compound & symmetry & system & theory & remark & result \\
\hline
monoclinic Na3Ca2WO6 & C2/m & - & ML-HSE06 & - & estimated band gap 1.79 eV \\
rhombohedral Rb2YGe2O2N3 & R-3m & - & ML-r2SCAN & - & estimated band gap 2.66 eV \\
hexagonal CdThMo3O12 & P63/m & - & ML-r2SCAN+U, with HSE06's ε∞ & - & static dielectric constant 9.7 \\
amorphous Hf82N11La7 oxide & - & - & ML-r2SCAN & a learned potential made the glass & static dielectric constant 19.4 \\
cubic Fe2Ir2O7 & Fd-3m & - & ML-r2SCAN & without LO-TO splitting & highest zone-center phonon 744 cm-1 \\
orthorhombic Ho2HfS5 & Pnma & (111) slab & ML-r2SCAN & 4f levels left out & ionization potential 5.83 eV \\
orthorhombic CsCaInO3 & Cmcm & Ba incorporated on the Cs sublattice & an ML model of the study of a defect (r2SCAN, against HSE06's band edges, with one trapped carrier's self-interaction removed) & further charges may be stable & defect's formation energy in mid-gap, under the growth that favours it -0.23 eV \\
Ir (111)/TiAl-terminated Ti3AlC (111) interface & - & - & ML-r2SCAN+rVV10 & this method failed a lab check & work of separation 6.18 J/m² \\
monoclinic InAl2Sb3 & Cc & Sb-on-In antisite & ML-HSE06 & further charges may be stable & transition level above valence band (+1/0) 0.79 eV \\
TiNi9Hg2Pd3 & Pm & - & ML-r2SCAN & - & plasma frequency 3.22 eV \\
amorphous Si61La30Mg9 oxide & - & - & ML-r2SCAN with HSE06's shift & a learned potential made the glass; this method failed a lab check & estimated Tauc gap 6.53 eV \\
KZnAs & P4/nmm & (001) surface & ML-RPBE & - & adsorption energy of C by RPBE 4.75 eV \\
monoclinic Ca4Mg2CdSi7P6 & P21/c & - & ML-r2SCAN+rVV10 & - & shear modulus 42.5 GPa \\
3C-SiC (001) covered by Rh & - & - & ML-r2SCAN with HSE06 band edges & this method failed a lab check & electron barrier 0.84 eV \\
LaMnPO & P212121 & - & ML-HSE06 & - & estimated band gap 1.71 eV \\
orthorhombic Zr3CoSi2 & Pnma & Si_Co + Co_Si antisite pair, charge: 0 & ML-r2SCAN & - & energy to exchange two nearby atoms 1.61 eV \\
film of Fm-3m KCl (100) on P2/c ScNbO4 (010) & - & - & ML-r2SCAN+rVV10 with HSE06 band edges & - & valence offset (film less substrate) -0.29 eV \\
Fm-3m Au(111) on P-421m BaS3(101) & - & - & ML-r2SCAN+rVV10 & this method failed a lab check & work of separation 0.79 J/m² \\
monoclinic K3Cr(PO4)2 & C2/m & - & ML-r2SCAN+U & - & estimated band gap 3.46 eV \\
monolayer BiOBr on Zr(0001) & - & - & ML-r2SCAN+rVV10 & - & unrelaxed work of separation 1.59 J/m² \\
monoclinic Sr8TaTe3Pd4O24 & P21/m & - & ML-HSE06 & - & estimated band gap 0.43 eV \\
β-Al0.75In0.5Ga0.75O3/β-(AlxIn1−x)2O3 (x = 0.75) interface, strained to β-Al0.75In0.25GaO3 (010) & - & - & an ML model of a dielectric-dependent hybrid + spin-orbit coupling & this method failed a lab check & hole barrier from the first layer into the second 0.29 eV \\
glassy Sn0.8In0.11Zr0.09O1.945 & - & - & ML-r2SCAN & a learned potential made the glass & static dielectric constant 15.3 \\
rhombohedral KPd2S3 & R-3m & - & ML-r2SCAN+rVV10 & - & mean lattice thermal conductivity with one isotope of each element at 300 K by the Boltzmann equation in r2SCAN 3.19 W/(m K) \\